Surrogate-model predictions

Formula  System  Theory  Remark  Location of ε(-3/-5) above the valence band edge [eV]
polar orthorhombic HfO2  N on the O sublattice directly beside a vacant Hf site  estimated HSE06  shallow levels aren't counted  3.08